Machine-learning estimates, not calculations

Formula; Method; Remark; Work of separation [J/m²]
Cr2AlC(0001) covered by Ni2In3(10-10); ML-r2SCAN+rVV10; -; 3.54
CuGaS2(101) covered by Se(10-10); ML-r2SCAN+rVV10; -; 0.45
RuAl(111) covered by HoTl(110); ML-r2SCAN+rVV10; -; 3.77
GaAs(111)A covered by Sr2NI(0001); ML-r2SCAN+rVV10; -; 0.54
AlSb(111)B covered by HfB2(10-11); ML-r2SCAN+rVV10; this method failed a lab check: work of separation; 1.66
P63/mmc La(0001) on Pm-3m ZrRh3(111); ML-r2SCAN+rVV10; -; 3.64
Be(0001) in contact with Ti2N(111); ML-r2SCAN+rVV10; this method has passed no lab check, and failed one on pairs that react; 2.92
Cu2ZnGeS4(110) covered by Mo3B2(201); ML-r2SCAN+rVV10; this method failed a lab check: work of separation; 1.81
Ca2Ge(100) covered by Ag(111); ML-r2SCAN+rVV10; this method failed a lab check: work of separation; 1.11
Fddd BaAu2P4(001) on Pnma YF3(010); ML-r2SCAN+rVV10; -; 0.29
CaCrO4(100) covered by LiGa(111); ML-r2SCAN+rVV10; this method failed a lab check: work of separation; 1.31
BaZrO3(100) covered by Sr3BiN(110); ML-r2SCAN+rVV10; -; 1.61
AlAsO4(01-12) covered by ferroelectric orthorhombic HfO2(110); ML-r2SCAN+rVV10; -; 1.74
Pm-3m ScPt3(111) on Fm-3m CdO(100); ML-r2SCAN+rVV10; this method failed a lab check: work of separation; 1.86
HgF2(111) covered by Ti2AlC(0001); ML-r2SCAN+rVV10; this method failed a lab check: work of separation; 5.4
Os(0001) on Al-ended Ti2AlC(0001) (211 MAX structure); ML-r2SCAN+rVV10; this method has passed no lab check, and failed one on pairs that react; 4.46
Pd3S(001) covered by Ni3C(10-14); ML-r2SCAN+rVV10; -; 3.39
Nb3S4(10-10) covered by PtTe(0001); ML-r2SCAN+rVV10; -; 1.18
SrF2(111) covered by LiZn(100); ML-r2SCAN+rVV10; this method failed a lab check: work of separation; 0.49
Pm-3m FeNi3(111) on P63/mmc MnBi(10-10); ML-r2SCAN+rVV10; -; 2.31
Au(111) covered by Nb(100); ML-r2SCAN+rVV10; -; 3.84
Mo3Ga(110) covered by MgCu2(110); ML-r2SCAN+rVV10; -; 4.77
P4/nmm HfSiS(001) on Immm Nb3B4(001); ML-r2SCAN+rVV10; -; 2.32
Cs2O(0001) covered by TmAu(111); ML-r2SCAN+rVV10; this method failed a lab check: work of separation; 0.57